Surrogate-model predictions for real and hypothetical materials (not first-principles results).

Calculations on Ta₃Mg on top of amorphous Al₂O₃ with ML-r2SCAN (remark: a learned potential made the glass) yield a work per unit area to separate the interface without relaxation of 2.03 J/m^2.
Calculations on In0.125Al0.375Ga0.5As0.5625P0.4375/Al0.0625Ga0.9375As on GaAs(110) with ML-HSE06 + spin-orbit coupling (remark: this method failed a lab check) yield a valence band offset of In₀.₁₂₅Al₀.₃₇₅Ga₀.₅As₀.₅₆₂₅P₀.₄₃₇₅ with respect to Al₀.₀₆₂₅Ga₀.₉₃₇₅As of -0.35 eV.
Calculations on crystalline Mo₃AlN₄ on top of amorphous HfO₂ with ML-r2SCAN (remark: a learned potential made the glass) yield a work per unit area to separate the interface without relaxation of 2.44 J/m^2.
Calculations on the interface of LaGaO₃ with NaSbO₃, strained to KTa₀.₂₅Nb₀.₇₅O₃ (001) with an ML model of a dielectric-dependent hybrid + spin-orbit coupling (remark: this method failed a lab check) yield a valence band offset of LaGaO₃ with respect to NaSbO₃ of 0.53 eV.
Calculations on Sm(SeO3)F (Pnma) with ML-r2SCAN yield an ε∞ of 2.92.
With ML-RPBE, we obtain for a CuCr₂Se₄(100) slab (Fd-3m, #227) a ΔE_H (RPBE) of -0.03 eV.
Calculations on amorphous Sc2Zr2O7 on Si with ML-r²SCAN with hybrid band edges (remark: a learned potential made the glass; this method failed a lab check) yield an electron injection barrier of 1.30 eV.
With ML-r2SCAN, we obtain for Ti₂GaSb₃ (P-4m2, #115) an ωp of 3.43 eV.
With ML-r²SCAN+rVV10, we obtain for Cmcm TiSi2(021) on Fm-3m Cu(111) (remark: this method failed a lab check) an ideal work of separation (W_sep) of 2.98 J/m^2.
Calculations on the (041) surface of LaScC2 (Pbam) with ML-PBEsol yield an electron work function of 2.72 eV.
Calculations on Sc₈Sn₃Te₄Se (R-3m, #166) with ML-r2SCAN yield an ωp of 3.05 eV.
Calculations on a-B₀.₆Al₀.₄O₁.₅ with ML-r²SCAN+rVV10 (remark: a learned potential made the glass) yield a density (d) of 2.33 g cm⁻³.
With an ML model of the study of a defect (r²SCAN, against HSE06's band edges), we obtain for a hydrogen interstitial (Hᵢ) in Al₂SiO₅ (Pnnm, #58) (remark: further charges may be stable) a defect formation energy at mid-gap under the most favorable growth conditions of 1.28 eV.
Calculations on a Li/β-Ga₂O₃(001) Schottky junction with ML-r²SCAN with HSE06 band edges (remark: this method failed a lab check) yield an n-type SBH of -0.26 eV.
Calculations on a Nb₄Mo₃Cl₂O₁₅(0001) slab (R3, #146) with ML-r²SCAN+rVV10 yield a surface formation energy of 0.19 J/m^2.
Calculations on chromium incorporated on the magnesium sublattice (CrMg) in schafarzikite-type MgSb₂O₄ (in the growth that favours it most) with ML-r²SCAN with HSE06 band edges (remark: further charges may be stable) yield a defect formation energy with EF halfway between the VBM and CBM of 0.40 eV.
Calculations on an Au₂W(201) slab (Pnma, #62) with ML-r2SCAN yield an electron work function of 4.99 eV.
Calculations on La₄Mn₈AsP₃O₁₆ (Pnma, #62) with ML-r²SCAN+U (remark: without LO-TO splitting) yield a highest-frequency Γ mode without LO–TO splitting of 875 cm^-1.
With ML-r2SCAN, we obtain for a Sr₉Ge₃N₁₀(0001) slab (P6₃/m, #176) a VBM depth below vacuum of 3.16 eV.
Calculations on a-B₄₄Pt₂₆Si₂₀Ta₁₀ with ML-r2SCAN (remark: a learned potential made the glass; the modulus is about 15% above a fully relaxed glass's) yield an E-modulus of 143 GPa.
Calculations on an Y₂Mo₄Ga₃C₃(11-4) slab (P1, #1) with an ML model of the study of adsorption in HSE06 (starting from r²SCAN's structures) yield a ΔE_N* (HSE06) of -1.37 eV.
Calculations on the interface of BiGaO₃ with KNbO₃, strained to SrTiO₃ (001) with an ML model of a dielectric-dependent hybrid + spin-orbit coupling (remark: this method failed a lab check) yield a conduction band offset of KNbO₃ with respect to BiGaO₃ of -1.00 eV.
With ML-r²SCAN+rVV10 with HSE06 band edges, we obtain for 1L-GaTe/NbC(100) (remark: this method failed a lab check) an n-type SBH of 0.30 eV.
With ML-r2SCAN, we obtain for Y₆Co₂Al (Immm, #71) a compression modulus of 55 GPa.
Calculations on amorphous W70Bi30 oxide with ML-r²SCAN+rVV10 (remark: a learned potential made the glass) yield a formation energy of -2.09 eV atom⁻¹.
With ML-r2SCAN, we obtain for LiCr₇Fe₂₆Ge₁₄C₃ (Cm, #8) a predicted Eg of 0.00 eV.
Calculations on BaGeO2 (P21/c) (at 300 K) with ML-r²SCAN+rVV10 yield a κ_lat without phonon-isotope scattering of 1.59 W/mK.
With ML-HSE06 + spin-orbit coupling, we obtain for the interface of Ge with ZnMgSe (75% Zn), strained to Ge (001) (remark: this method failed a lab check) a conduction band offset of Zn₀.₇₅Mg₀.₂₅Se with respect to Ge of 0.10 eV.
With ML-r2SCAN, we obtain for Cu₅₂Ta₄₈ amorphous alloy (remark: a learned potential made the glass) a density (d) of 13.42 g cm⁻³.
Calculations on H on C's site in Al4C3 (R-3m) (in the growth that favours it most) with ML-r²SCAN with HSE06 band edges (remark: further charges may be stable) yield a defect formation energy with EF halfway between the VBM and CBM of 0.65 eV.
Calculations on PdCu3 on diamond(111) with ML-r²SCAN with HSE06 band edges (remark: this method failed a lab check) yield an n-type SBH of 4.23 eV.
Calculations on I4/mcm CuAl2(211) on P21/m ZrSe3(001) with ML-r²SCAN+rVV10 (remark: this method failed a lab check) yield an ideal work of separation (W_sep) of 0.95 J/m^2.